# Machine-learning estimates for known or invented materials (not calculations)

With ML-r²SCAN+rVV10, we obtain for PaSnCl6 (R-3) an enthalpy of formation of -1.85 eV per atom.